These calculated values have been blurred a little, so none is exact

Compound & Symmetry & Case & Method & Pairing energy for Mg$_\text{Hf}$′′ + W$_\text{Hf}^{×}$ -> (Mg$_\text{Hf}$–W$_\text{Hf}$)′′ (positive = bound) [eV] \\
\hline
monoclinic HfO$_{2}$ & P2$_{1}$/c, #14 & (Mg$_\text{Hf}$ + W$_\text{Hf}$) complex & approximate hybrid DFT (HSE06) & 0.4 \\